Read every value below as a machine-learned estimate of what the stated method would give, not as a calculation or measurement. Some random noise has been added.

For substitutional Fe on the Zn site adjacent to Mn at an interstitial site in ZnTe, the binding energy (neutral pair relative to its separate neutral parts, positive if bound) expected from ML-predicted HSE06 is about 2.2 eV.
The pair binding strength (energy by which the neutral pair lies below its separate neutral constituents) for C with substitutional N on the C site sitting right next to Mo on a host lattice site, according to ML-predicted HSE06, is 4.8 eV.
Checked the ML-predicted HSE06 neutral complex binding energy for a single Si atom replacing As in the first coordination shell of Ag at a site normally held by Al in AlAs and got 0.8 eV.
Based on ML-predicted HSE06, the pair binding energy for the Te_As substitutional defect with the S_As substitutional defect as its nearest neighbour in GaAs (F-43m) (remark: all defects neutral) is estimated at 0.6 eV.
ML-predicted HSE06 puts the pairing energy (isolated neutral defects minus neutral pair, positive if bound) for a complex of one O atom adsorbed on the sheet and Ag substituting for W at nearest-neighbour separation in monolayer WSe2 at about 0.8 eV.
The ML-predicted HSE06 prediction for the pair binding strength (energy by which the neutral pair lies below its separate neutral constituents) of the first-neighbour pair formed by one Ta atom in place of a host Cd atom and the Cr_Cd substitutional defect in CdTe is 0.42 eV.
For one Mn atom in an interstitial position and a single Mo interstitial on neighbouring sites in wurtzite GaN (remark: all defects neutral), the pairwise binding energy expected from ML-predicted HSE06 is 1.92 eV.
Density functional theory with ML-predicted HSE06 puts the binding energy (separated minus paired, all defects neutral) for the 1NN complex of As substituting for Mo with an empty Mo lattice site in monolayer MoS2 at about 1.6 eV.
Applied to a complex of one S atom in place of a host O atom and Y substituting for Ti at nearest-neighbour separation in SrTiO3, ML-predicted HSE06 gives the complex binding energy (sum of the two neutral formation energies minus that of the neutral pair) as about 0.1 eV.
According to ML-predicted HSE06, the pair binding energy (energy of the isolated neutral defects minus that of the neutral pair) for the nearest-neighbour configuration of Nb occupying one Zn site and one Ti atom in an interstitial position in ZnSe equals about 2.2 eV.
With the ML-predicted HSE06 functional, the pair binding energy (energy of the isolated neutral defects minus that of the neutral pair) for the nearest-neighbour configuration of the Si-on-P substitution and substitutional Si on the P site in GaP works out to 0.1 eV.
If ML-predicted HSE06 is used for CaF2 (Fm-3m) with a single Te atom replacing F sitting right next to interstitial Zn, the resulting neutral binding energy (referenced to the two isolated neutral defects, positive if pairing is favoured) is about 5.19 eV.
With ML-predicted HSE06, the binding energy (separated minus paired, all defects neutral) for one Zr atom in place of a host Hf atom paired with interstitial Ag at nearest-neighbour distance in monoclinic HfO2 is 0.8 eV.
